According to ML-DFT (r2SCAN), Ti₆Nb₅Zn₂SnGe (I4/mcm) has a heat of formation of -0.25 eV/atom.

At the ML-DFT (r2SCAN) level, Sc₃Mn₂Si₃ (Cmcm) shows a bulk resistivity at room temperature of 112 μΩ·cm.

At the ML-HSE06 + SOC level, the In₀.₆₈₇₅Al₀.₃₁₂₅As₀.₅₆₂₅P₀.₄₃₇₅/InSb₀.₀₆₂₅As₀.₉₃₇₅ interface, coherently strained to (001)-oriented GaAs (remark: this method failed a lab check) shows an E_v(In₀.₆₈₇₅Al₀.₃₁₂₅As₀.₅₆₂₅P₀.₄₃₇₅) - E_v(InAs₀.₉₃₇₅Sb₀.₀₆₂₅) of -0.61 eV.

According to ML-r2SCAN with hybrid band edges, the a-Si₀.₉Sc₀.₁O₁.₉₅/4H-SiC interface (remark: a learned potential made the glass; this method failed a lab check) has a conduction band discontinuity (barrier for electrons) of 2.94 eV.

According to ML-hybrid DFT (HSE06), CrMnGaS₄ (P4₁22) has an estimated band-gap energy of 1.14 eV.

According to ML-hybrid DFT (HSE06), SrSb₂O₄ (C2/m) has an estimated band-gap energy of 3.94 eV.

According to ML-r2SCAN+rVV10, Mn₈Ag₄H₁₄PtN₂Cl₄ (P2₁3) has an estimated band-gap energy of 1.44 eV.

At the ML-r2SCAN+rVV10 level, Sr₆Mg₂As₂Te₅ (R3̄m) shows an estimated band-gap energy of 1.75 eV.

According to ML-DFT (r2SCAN), Ba3LiHf2Cu3Se9 (P1) has a B_0 of 38.4 GPa.

According to ML-DFT (r2SCAN), CaMo/a-ZrO₂, interfacial oxygen 4.5 nm⁻² (remark: a learned potential made the glass; this method failed a lab check) has a Φ_m,eff of 3.51 eV.

According to ML-DFT (r2SCAN), the cobalt–magnesium anti-site defect pair in Mg₂Co₆C (Fm3̄m) (charge: 0) has an energy cost of swapping two nearby atoms of 1.15 eV.

At the ML-DFT (r2SCAN) level, GeNi₇Pt₁₃Ti₄Au₃ (P4mm) shows an estimated band-gap energy of 0.00 eV.

According to ML-DFT (r2SCAN), La6Ag6As16S (R3m) has a G-modulus of 32.1 GPa.

According to ML-DFT (r2SCAN), Mg4NiPd5S2 (P31m) has an estimated band-gap energy of 0.00 eV.

At the ML-r2SCAN with HSE06's shift level, amorphous Sb41P11As14Te34 (remark: a learned potential made the glass; this method failed a lab check) shows an estimated Tauc band gap of 0.44 eV.

At the ML-r2SCAN+rVV10 level, monolayer SnO on Ti(10-10) shows an unrelaxed work of separation W_sep of 2.79 J m⁻².

At the ML-r2SCAN+rVV10 level, C₆₂H₁₇Si₁₁O₁₀ glass (mass density 1.842 g cm⁻³) (remark: a learned potential made the glass) shows a ΔE_f of -0.12 eV/atom.

According to ML-DFT (r2SCAN), K4BaH6 (Cmcm) has an effective hole mass of 2.95 m0.

According to ML-DFT (r2SCAN), the (010) surface of Sc2Cu(SO4)2(TeO3)2 (P-1) (from the bulk band edges) has an ionisation energy of 7.04 eV.

At the ML-r2SCAN+rVV10 level, Ag₂HgSnSe₃S (Cm) (calculated at 300 K) shows an isotopically pure lattice thermal conductivity of 0.33 W m-1 K-1.

According to ML-hybrid DFT (HSE06), Lu2SiSe (I41/amd) has an estimated band-gap energy of 0.00 eV.

According to ML-DFT (r2SCAN), Co₃Ir/a-HfO₂, interfacial oxygen 4.5 nm⁻² (remark: a learned potential made the glass) has an unrelaxed work of separation of 2.55 J m⁻².

According to ML-DFT (r2SCAN), an isolated Ag impurity in hafnium (P6₃/mmc) has a solution energy E_sol (elemental solute reference) of 0.45 eV.

According to ML-r2SCAN with HSE06 band edges, a Si-on-N antisite defect (Si_N) in CdSiN₂ (I4̄2d) (remark: further charges may be stable) has a (0/+1) level relative to the valence band maximum of 1.70 eV.